crystal  space group  system  method  remark  result
(131)-oriented LaAgSn<sub>2</sub> surface  Cmcm  -  ML-r2SCAN meta-GGA  -  vacuum work function 3.87 eV
amorphous SiO2/HfO2 with an oxide layer of 75% La and 25% Gd  -  -  ML-r2SCAN meta-GGA  a learned potential made the glass; this method failed a lab check; the HfO2 is largely crystalline  change in threshold voltage -0.608 V
Te<sub>0.81</sub>Ga<sub>0.14</sub>Ge<sub>0.05</sub> glass  -  -  ML-r²SCAN+D3  a learned potential made the glass  energy of formation (E<sub>form</sub>) -0.03 eV/atom
NaPrTe2  Fd-3m  F on Te's site  ML-r²SCAN+rVV10 with HSE06 band edges  further charges may be stable; 4f levels left out  (+/0) donor level above the valence band 1.59 eV
(031)-oriented CaCuRhO<sub>4</sub> surface  Imma  -  ML-r2SCAN meta-GGA  -  vacuum work function 4.07 eV
Y2Si2O7  Pbcn  (001) surface, from the bulk band edges  ML-r2SCAN meta-GGA  -  ionization potential (IP) 7.03 eV
junction between Ba<sub>0.5</sub>Sr<sub>0.5</sub>Zr<sub>0.25</sub>Ge<sub>0.75</sub>O<sub>3</sub> and Ba<sub>0.5</sub>Ca<sub>0.5</sub>SnO<sub>3</sub> on SrTiO<sub>3</sub>(001)  -  -  an ML model of a dielectric-dependent hybrid+SOC  this method failed a lab check  conduction band step from Ba<sub>0.5</sub>Sr<sub>0.5</sub>Zr<sub>0.25</sub>Ge<sub>0.75</sub>O<sub>3</sub> to Ba<sub>0.5</sub>Ca<sub>0.5</sub>SnO<sub>3</sub> -0.58 eV
RbAl<sub>2</sub>AsTe<sub>2</sub>  P-4m2  -  ML-r²SCAN+rVV10  -  predicted E<sub>g</sub> 1.49 eV